Learned estimates of DFT results (not calculations).

With ML-r2SCAN+rVV10, we obtain for 2L-MgIn$_{2}$Se$_{4}$ (remark: this method failed a lab check) a work of separation W$_{sep}$ of 0.256 J/m². With ML-r2SCAN+rVV10, we obtain for 2L-MoCoTeO$_{6}$ (remark: this method failed a lab check) a work of separation W$_{sep}$ of 0.543 J/m². Calculations on 2L-Co$_{3}$PdS$_{6}$ with ML-r2SCAN+rVV10 (remark: this method failed a lab check) yield a work of separation W$_{sep}$ of 0.572 J/m². Calculations on 2L-TaS$_{2}$Cl$_{2}$ with ML-r2SCAN+rVV10 (remark: this method failed a lab check) yield a work of separation W$_{sep}$ of 0.228 J/m².